Estimated by a model fitted to DFT

{"formula": "baddeleyite-type HfO2", "case": "In–Na complex (In_Hf–Na_i)", "xc": "ML-HSE06", "binding energy ((In_Hf–Na_i)[+] from In_Hf[0] + Na_i[+], energy released on pairing) [eV]": 0.27}
{"formula": "4H-SiC", "case": "Si–Cr complex (Si_C–Cr_i)", "xc": "estimated HSE06", "binding energy ((Si_C–Cr_i)[0] from Si_C[0] + Cr_i[0], energy released on pairing) [eV]": 0.6}
{"formula": "monoclinic Ga2O3", "case": "Se–vacancy complex (SeO–VGa)", "xc": "ML-HSE06", "binding energy ((Se_O–V_Ga)[3-] from Se_O[0] + V_Ga[3-], energy released on pairing) [eV]": 0.98}
{"formula": "Cu2O", "sg": "Pn-3m", "case": "interstitial F next to interstitial H", "xc": "estimated HSE06", "binding energy (Fermi level in the middle of the gap, energy released on pairing) [eV]": 1.1}
{"formula": "β-Si3N4", "case": "Ti–Zr complex (TiSi–ZrSi)", "xc": "ML-predicted HSE06", "binding energy ((Ti_Si–Zr_Si)[-] from Ti_Si[-] + Zr_Si[0], energy released on pairing) [eV]": 0.21}
{"formula": "monoclinic ZrO2", "sg": "P21/c", "case": "Ba–Cu complex (BaZr–CuZr)", "xc": "ML-HSE06", "binding energy ((Ba_Zr–Cu_Zr)[4-] from Ba_Zr[2-] + Cu_Zr[2-], energy released on pairing) [eV]": 0.11}
{"formula": "alpha-Al2O3", "case": "C–K complex (CO–KAl)", "xc": "surrogate HSE06", "binding energy ((C_O–K_Al)[2-] from C_O[0] + K_Al[2-], energy released on pairing) [eV]": 1}
{"formula": "α-quartz SiO2", "case": "Sn–vacancy complex (SnSi–VO)", "xc": "ML-HSE06", "binding energy ((Sn_Si–V_O)[0] from Sn_Si[0] + V_O[0], energy released on pairing) [eV]": 1.89}
{"formula": "GaN", "case": "Cu–P complex (CuGa–PN)", "xc": "surrogate HSE06", "binding energy ((Cu_Ga–P_N)[3+] from Cu_Ga[0] + P_N[+] + 2 h⁺, energy released on pairing) [eV]": 2.45}
{"formula": "Si", "case": "H–Li complex (H_i–Li_i)", "xc": "estimated HSE06", "binding energy ((H_i–Li_i)[2+] from H_i[+] + Li_i[+], energy released on pairing) [eV]": -0.31}
{"formula": "AlN", "case": "B–Fe complex (B_Al–Fe_i)", "xc": "ML-HSE06", "binding energy ((B_Al–Fe_i)[+] from B_Al[0] + Fe_i[+], energy released on pairing) [eV]": 0.82}
{"formula": "cubic Y2O3", "sg": "Ia-3", "case": "As–Si complex (AsO–SiY)", "xc": "surrogate HSE06", "binding energy ((As_O–Si_Y)[2-] from As_O[-] + Si_Y[-], energy released on pairing) [eV]": 1.28}
{"formula": "rhombohedral LaAlO3", "sg": "R-3c", "case": "Na–Ta complex (NaLa–TaLa)", "xc": "surrogate HSE06", "binding energy (neutral defects, energy released on pairing) [eV]": 8.33}
{"formula": "wurtzite ZnO", "sg": "P63mc", "case": "N on O's site next to Sb on Zn's site", "xc": "ML-estimated HSE06", "binding energy (Fermi level at the valence band maximum, energy released on pairing) [eV]": -0.42}
{"formula": "2H-WSe2", "case": "N–Mn complex (N_Se–Mn_i)", "xc": "ML-HSE06", "binding energy ((N_Se–Mn_i)[2+] from N_Se[0] + Mn_i[2+], energy released on pairing) [eV]": 1.55}
{"formula": "GaP", "case": "Be–Ca complex (BeGa–CaGa)", "xc": "ML-predicted HSE06", "binding energy ((Be_Ga–Ca_Ga)[-] from Be_Ga[-] + Ca_Ga[-] + h⁺, energy released on pairing) [eV]": 0.16}
{"formula": "ordered Hf0.5Zr0.5O2", "sg": "Pc", "case": "vacancy–Li complex (V_Hf–Li_i), an ordered alloy", "xc": "ML-predicted HSE06", "binding energy (Fermi level at the host's own trapped hole's level, energy released on pairing) [eV]": 1.74}
{"formula": "MgO", "sg": "Fm-3m", "case": "C on O's site next to a vacancy of Mg", "xc": "estimated HSE06", "binding energy ((C_O–V_Mg)[0] from C_O[2+] + V_Mg[2-], energy released on pairing) [eV]": 3.6}
{"formula": "2H-MoS2", "case": "Y–vacancy complex (YMo–VMo)", "xc": "ML-HSE06", "binding energy (neutral defects, energy released on pairing) [eV]": 1.59}
{"formula": "hexagonal BN", "case": "B–Nb complex (BN–NbB)", "xc": "ML-estimated HSE06", "binding energy ((B_N–Nb_B)[0] from B_N[0] + Nb_B[0], energy released on pairing) [eV]": 3.2}
{"formula": "zinc-blende GaSb", "sg": "F-43m", "case": "N on Sb's site next to interstitial Na", "xc": "ML-HSE06", "binding energy ((N_Sb–Na_i)[-] from N_Sb[0] + Na_i[+] + 2 e⁻, energy released on pairing) [eV]": 0.25}
{"formula": "A-type La2O3", "case": "Lu–vacancy complex (LuLa–VO)", "xc": "ML-HSE06", "binding energy ((Lu_La–V_O)[+] from Lu_La[0] + V_O[+], energy released on pairing) [eV]": 0.13}
{"formula": "zinc-blende ZnS", "case": "Mg–Cu complex (Mg_Zn–Cu_i)", "xc": "surrogate HSE06", "binding energy (neutral defects, energy released on pairing) [eV]": 0.17}
{"formula": "sinoite (Si2N2O)", "case": "Y–Y complex (YSi–YSi)", "xc": "surrogate HSE06", "binding energy ((Y_Si–Y_Si)[+] from Y_Si[0] + Y_Si[+], energy released on pairing) [eV]": 1}